Surrogate-model predictions

With ML-predicted r²SCAN+rVV10, we obtain for P63mc InN(10-10) on F-43m BAs(110) a work of separation (WoS) of 1.52 J/m^2. With ML-predicted r²SCAN+rVV10, we obtain for HfB₂(0001) on RuB₂(110) a work of separation (WoS) of 5.89 J/m^2. Calculations on TiH₂(101) on CuMnAs(100) with ML-predicted r²SCAN+rVV10 yield a work of separation (WoS) of 1.81 J/m^2. With ML-predicted r²SCAN+rVV10, we obtain for Pt₂Ge₃(001) on Be(101̄0) a work of separation (WoS) of 2.64 J/m^2. Calculations on P-6m2 LiPd(0001) on Fm-3m Pb(110) with ML-predicted r²SCAN+rVV10 yield a work of separation (WoS) of 2.03 J/m^2. With ML-predicted r²SCAN+rVV10, we obtain for MgBe₂N₂(0001) on InAs(110) a work of separation (WoS) of 0.36 J/m^2. With ML-predicted r²SCAN+rVV10, we obtain for Pnnm Bi2O2S(110) on I4/mmm Tb2O2Te(101) a work of separation (WoS) of 1.4 J/m^2. With ML-predicted r²SCAN+rVV10, we obtain for LaOBr(001) on CuRhO₂(011̄2) a work of separation (WoS) of 0.6 J/m^2. With ML-predicted r²SCAN+rVV10, we obtain for P63/mmc Zr3Al3C5(0001) on P63/mmc Hf(0001) a work of separation (WoS) of 4.29 J/m^2. With ML-predicted r²SCAN+rVV10, we obtain for Ba₃SnO(111) on Ta₂Ni(211) a work of separation (WoS) of 2.34 J/m^2. With ML-predicted r²SCAN+rVV10, we obtain for tetragonal BaTiO₃(110) on CuInS₂(101) a work of separation (WoS) of 0.77 J/m^2. Calculations on BaZrN₂(001) on ZnGa₂O₄(100) with ML-predicted r²SCAN+rVV10 yield a work of separation (WoS) of 1.91 J/m^2. Calculations on SrSn(010) on In(110) with ML-predicted r²SCAN+rVV10 yield a work of separation (WoS) of 0.91 J/m^2. Calculations on I4/mmm Sr4P2O(001) on P63mc AlN(10-10) with ML-predicted r²SCAN+rVV10 yield a work of separation (WoS) of 2.07 J/m^2. With ML-predicted r²SCAN+rVV10, we obtain for Nb(110) on LaCuO₂(011̄2) (remark: this method failed a lab check: work of separation) a work of separation (WoS) of 2.23 J/m^2. Calculations on TiAl(101) on Mo2N(001) (anti-anatase structure) with ML-predicted r²SCAN+rVV10 (remark: this method has passed no lab check, and failed one on pairs that react) yield an interfacial cleavage energy of 3.63 J/m^2. With ML-predicted r²SCAN+rVV10, we obtain for RbDyO₂(101̄4) on TiO₂(101) [I4₁/amd] a work of separation (WoS) of 1.09 J/m^2. With ML-predicted r²SCAN+rVV10, we obtain for Pm-3m YbIn(111) on P3121 BeF2(10-11) (remark: this method failed a lab check: work of separation) a work of separation (WoS) of 1.01 J/m^2. Calculations on MoSi₂(110) on LaTe(100) with ML-predicted r²SCAN+rVV10 yield a work of separation (WoS) of 1.73 J/m^2. Calculations on hexagonal Si₃N₄(0001) on GaSe(0001) [P6₃/mmc] with ML-predicted r²SCAN+rVV10 yield a work of separation (WoS) of 0.47 J/m^2. With ML-predicted r²SCAN+rVV10, we obtain for Pnma NdBO3(101) on Fd-3m C(100) a work of separation (WoS) of 0.92 J/m^2. Calculations on Ir₃Si₄(100) on Bi₂Al₄O₉(010) with ML-predicted r²SCAN+rVV10 (remark: this method failed a lab check: work of separation) yield a work of separation (WoS) of 1.08 J/m^2. With ML-predicted r²SCAN+rVV10, we obtain for a film of Sb(0001) on LaAlO₃(101̄4) (rhombohedral perovskite type) (remark: this method failed a lab check: a work of adhesion's change between two substrates) an interfacial cleavage energy of 0.4 J/m^2. Calculations on RbTmO₂(101̄4) on BaGeF₆(101̄0) with ML-predicted r²SCAN+rVV10 yield a work of separation (WoS) of 0.63 J/m^2. Calculations on NiSi₂(111) on In(110) with ML-predicted r²SCAN+rVV10 yield a work of separation (WoS) of 1.41 J/m^2. Calculations on NbGe₂(0001) on MgMoN₂(0001) with ML-predicted r²SCAN+rVV10 (remark: this method failed a lab check: work of separation) yield a work of separation (WoS) of 1.95 J/m^2. Calculations on Ni₂In₃(011̄1) on VB₂(101̄2) with ML-predicted r²SCAN+rVV10 yield a work of separation (WoS) of 3.07 J/m^2. With ML-predicted r²SCAN+rVV10, we obtain for P63/mmc InGaO3(0001) on P-3m1 La2O3(01-11) a work of separation (WoS) of 1.18 J/m^2. With ML-predicted r²SCAN+rVV10, we obtain for TaIr₃(100) on RbGeI₃(100) (remark: this method failed a lab check: work of separation) a work of separation (WoS) of 1.72 J/m^2. Calculations on Be(0001) on InP(111)B with ML-predicted r²SCAN+rVV10 (remark: this method failed a lab check: work of separation) yield a work of separation (WoS) of 1.64 J/m^2. Calculations on P63/mmc AlTi4N3(0001) on Im-3m V(110) with ML-predicted r²SCAN+rVV10 yield a work of separation (WoS) of 5.01 J/m^2. With ML-predicted r²SCAN+rVV10, we obtain for a film of Ca(111) on LiGaO₂(010) (β-NaFeO2 type) (remark: this method failed a lab check: a work of adhesion's change between two substrates) an interfacial cleavage energy of 2.51 J/m^2.